Estimates, from a fitted model

ML-estimated bandgap [electron volts]
Sn0.86Cd0.14O2 is 3.7
Dy0.8La0.2FeO3 is 2.0
ZnGaSnP3 is 1.8
HgI1.88F0.12 is 2.5
Sn0.9Cu0.1O2 is 3.5
Ti0.96Ni0.04O2 is 3.1
Eu1 O4 Sb1 is 3.7
NaP7 is 1.6
K1.8Li0.2Bi8Se13 is 0.54
Os0.4Ir0.6O4 is 1.3
Al2 Cd4 Cs1 In3 Se12 is 2.2
In1.92Ga0.08CuS3.5 is 1.5
BaCo0.96Ni0.04O3 is 1.0
N3 P1 Sc2 is 2.2
Na3 O13 Rb3 Si2 Zr3 is 5.4
AlP0.94Sb0.06 is 2.2
Ge1 Nd2 Te5 is 0.45
Ca1.96Eu0.04CuO2Cl2 is 2.1
CsZnF3 is 7.7
Bi4 Na1 O12 Ta3 is 3.4
C14H18CuN3.9Al0.1O10 is 2.7
GaNaS6Sn2 is 2.6
Mn0.01Cd0.99F2 is 6.7
Ca3 Cl3 N1 is 3.6
Al1 Cs2 F6 K1 is 9.8
Yb0.25Tm0.75Br3 is 3.5
SrAsH3O4 is 5.1
Eu2H5CN3O3 is 2.8
Br1 Cu6 P1 Se5 is 1.7
Li2EuGe0.95Sn0.05S4 (I-42m) is 2.5
Fe1 Nb1 Se4 is 0.56
SrYTi0.2Si3.8N7 is 4.1